These notes report only estimates from a machine-learned model of what the named methods would give, not calculations or measurements. Some random noise has been added.

The short answer is that the estimated r2SCAN interfacial dopant segregation energy for one Se atom in place of a host Ge atom in the interfacial region of ZrGe (FeB type)/Ge(001) (remark: an idealized interface) is -2.64 eV.
Our estimated r2SCAN estimate of the interfacial segregation energy for Al at an interstitial site at the boundary between Si(111) and a film of Rh (remark: an idealized interface) is -2.8 eV.
Estimated interfacial segregation energy (energy at the preferred interface site, taking the semiconductor interior as zero) for a single Cl interstitial located at the Si(001)/PtGe (MnP type) boundary (remark: an idealized interface) (estimated r2SCAN): -1.7 eV.
Estimated r2SCAN puts the segregation energy (energy change on moving the dopant from inside the semiconductor to its most stable interface site) for Bi on the Si sublattice at the interface of amorphous Dy2O3 on SiGe(001) (remark: an idealized interface; a learned potential made the glass) at -0.47 eV.
Our estimated r2SCAN estimate of the bulk-to-interface transfer energy (dopant energy at the best interface site minus that in the semiconductor) for Ge on the Si sublattice at the interface of Si(111) with an overlayer of Bi (arsenic type) (remark: an idealized interface) is about 0.0 eV.
[estimated r2SCAN] The segregation energy (final minus initial energy as the dopant leaves the semiconductor interior for the best interface site) for a single Ga atom replacing Ge located at the Ge(110)/YNi boundary (remark: an idealized interface) is -0.6 eV.
Density functional theory with estimated r2SCAN puts the segregation energy (final minus initial energy as the dopant leaves the semiconductor interior for the best interface site) for Zn on a host lattice site located at the Si(111)/Nb6C5 (relaxed from COD 1536531) boundary (remark: an idealized interface) at about -2.4 eV.
The estimated r2SCAN best-site segregation energy for a substitutional As atom at the buried interface of Ni4B3-covered Si(001) (remark: an idealized interface) is -0.7 eV.
In the estimated r2SCAN description of an interstitial O atom at the interface that SiGe(001) forms with Sb (remark: an idealized interface), the segregation energy (best interface site versus semiconductor bulk, negative values favour pile-up) is -0.10 eV.
Our estimated r2SCAN estimate of the segregation energy (final minus initial energy as the dopant leaves the semiconductor interior for the best interface site) for a single Te atom replacing Si at an interface site in the TiGa3/Si(001) stack (remark: an idealized interface) is -1.74 eV.
Evaluating the segregation energy (best interface site versus semiconductor bulk, negative values favour pile-up) for Te on a host lattice site at the boundary between Si(110) and a film of Pt3In (remark: an idealized interface) with estimated r2SCAN gives about -1.7 eV.
For a system consisting of Bi substituting for Ge at the Ge(110) face beneath a layer of RhSi (remark: an idealized interface), the estimated r2SCAN dopant segregation energy (positive if the dopant prefers the semiconductor interior to every interface site) is about -1.5 eV.
In the case of Al at a site normally held by Si placed at the amorphous Sc0.9Hf0.1O1.55-on-Si(001) interface (remark: an idealized interface; a learned potential made the glass), the segregation energy from estimated r2SCAN is -1.3 eV.
Estimated r2SCAN interfacial segregation energy for Te occupying one Si site at the buried interface of HfZn2 (relaxed from COD 7221109)-covered Si(110) (remark: an idealized interface): -1.54 eV.
This section concerns a single Ag interstitial at the junction of amorphous HfO2 and Si(001) (remark: an idealized interface; a learned potential made the glass), whose segregation energy (energy change on moving the dopant from inside the semiconductor to its most stable interface site) in estimated r2SCAN is -1.2 eV.
In the estimated r2SCAN description of substitutional Sn on the Si site at the interface of PdTe on Si(111) (remark: an idealized interface), the segregation energy (dopant energy at the best interface site minus that inside the semiconductor) is about -0.71 eV.
